Estimates from a network trained on simulations for real and hypothetical materials:

| Compound | Symmetry | System | Theory | Remark | Donor level (+1/0) above E$_v$ [eV] |
|---|---|---|---|---|---|
| CaZn$_2$Sb$_2$ | No. 164 | aluminum-for-zinc substitution (AlZn) | ML-DD-RSH-CAM | further charges may be stable | 0.49 |
| VOF$_3$ | No. 14 | hydrogen interstitial (H$_{i}$) | ML-r²SCAN+rVV10 with HSE06 band edges | further charges may be stable | 3.47 |
| Cu$_2$MgSiSe$_4$ | No. 31 | aluminum-for-magnesium substitution (AlMg) | ML-DD-RSH-CAM | further charges may be stable | 2.46 |
| KNa2Ag3P2 | R-3m | Na on P's site | ML-HSE06 | further charges may be stable | 0.58 |
| BaRaMgZnAs$_2$F$_2$ | No. 14 | arsenic antisite on the fluorine site (AsF) | ML-HSE06 | further charges may be stable | 0.45 |
| Sr3AlAs3 | Cmce | S on As's site | ML-HSE06 | further charges may be stable | 1.58 |
| Li$_2$TeF$_6$ | No. 162 | tellurium vacancy defect (VTe) | ML-r²SCAN with HSE06 band edges | further charges may be stable | 1.17 |
| spinel ZnCo$_2$O$_4$ | - | oxygen antisite on the zinc site (OZn) | ML-HSE06 | further charges may be stable | 1.12 |